Estimated by a model fitted to DFT

When B on Al's site next to Ga on N's site in wurtzite AlN (P63mc) is calculated with ML-predicted HSE06 hybrid DFT (remark: shallow levels aren't counted), the (0/−1) level relative to the valence band maximum is 3.68 eV.
We ran ML-HSE06 hybrid DFT on the complex formed by Al incorporated on the Ga sublattice and Te incorporated on the N sublattice (Al_Ga–Te_N) in gallium(III) nitride (GaN) (remark: shallow levels aren't counted) and found that its (+2/+1) level relative to the valence band maximum is 0.18 eV.
We ran estimated HSE06 hybrid DFT on B on Hf's site next to interstitial F in HfO2 (Pca21) (remark: shallow levels aren't counted) and found that its (0/−2) level relative to the valence band maximum is 1.76 eV.
We ran ML-predicted HSE06 hybrid DFT on Y on Zn's site next to a vacancy of Ga in InGaZnO4 (P2/m) (an ordered alloy) (remark: shallow levels aren't counted) and found that its (−1/−2) level relative to the valence band maximum is 1.38 eV.